Machine-learning estimates, not calculations

Q: What does surrogate DFT-HSE06 give for a defect pair of a Re atom occupying a Si lattice site and a Sc atom occupying a Si lattice site (ReSi–ScSi) in 4H-SiC in P6<sub>3</sub>mc?
A: The binding energy (energy released on pairing) for neutral pair from neutral constituents is 2.07 eV.

Task: estimate the ML-DFT-HSE06 result for B on Si's site next to interstitial vanadium (V, which isn't a vacancy) in diamond cubic Si in Fd-3m.
Answer: binding energy (energy released on pairing) for (B<sub>Si</sub>-vanadium<sub>i</sub>)<sup>0</sup> from B<sub>Si</sub><sup>-1</sup> + vanadium<sub>i</sub><sup>+1</sup> 0.56 eV

Task: estimate the ML-predicted DFT-HSE06 result for P on C's site next to interstitial H in C in Fd-3m.
Answer: binding energy (energy released on pairing) for (P<sub>C</sub>-H<sub>i</sub>)<sup>+1</sup> from P<sub>C</sub><sup>+1</sup> + H<sub>i</sub><sup>0</sup> -0.22 eV

Q: What does ML-predicted DFT-HSE06 give for a defect pair of a Cl atom occupying an O lattice site and a Zr atom occupying a La lattice site (ClO–ZrLa) in hexagonal La<sub>2</sub>O<sub>3</sub> in P-3m1?
A: The binding energy (energy released on pairing) for (Cl<sub>O</sub>-Zr<sub>La</sub>)<sup>-1</sup> from Cl<sub>O</sub><sup>0</sup> + Zr<sub>La</sub><sup>-1</sup> is 0.75 eV.

Q: What does ML-DFT-HSE06 give for a defect pair of a Ta atom occupying a Hf lattice site and a W atom occupying a Hf lattice site (TaHf–WHf) in ferroelectric orthorhombic HfO<sub>2</sub>?
A: The binding energy (energy released on pairing) for (Ta<sub>Hf</sub>-W<sub>Hf</sub>)<sup>-5</sup> from Ta<sub>Hf</sub><sup>-2</sup> + W<sub>Hf</sub><sup>-3</sup> is 0.1 eV.

Q: What does ML-estimated DFT-HSE06 give for W on Ga's site next to interstitial C in zinc-blende GaAs in F-43m?
A: The binding energy (energy released on pairing) for neutral pair from neutral constituents is 1.25 eV.

Task: estimate the ML-estimated DFT-HSE06 result for a defect pair of an interstitial Cu atom and an interstitial Fe atom (Cu<sub>i</sub>–Fe<sub>i</sub>) in 2H-WSe<sub>2</sub>.
Answer: binding energy (energy released on pairing) for (Cu<sub>i</sub>-Fe<sub>i</sub>)<sup>+2</sup> from Cu<sub>i</sub><sup>+1</sup> + Fe<sub>i</sub><sup>+1</sup> -0.24 eV

Q: What does ML-estimated DFT-HSE06 give for interstitial H next to interstitial Li in θ-Al2O3 in C2/m?
A: The binding energy (energy released on pairing) for (H<sub>i</sub>-Li<sub>i</sub>)<sup>+2</sup> from H<sub>i</sub><sup>+1</sup> + Li<sub>i</sub><sup>+1</sup> is -0.41 eV.

Task: estimate the estimated DFT-HSE06 result for Zn on Sn's site next to interstitial Co in rutile SnO2 in P42/mnm.
Answer: binding energy (energy released on pairing) for (Zn<sub>Sn</sub>-Co<sub>i</sub>)<sup>0</sup> from Zn<sub>Sn</sub><sup>-2</sup> + Co<sub>i</sub><sup>+2</sup> 2.56 eV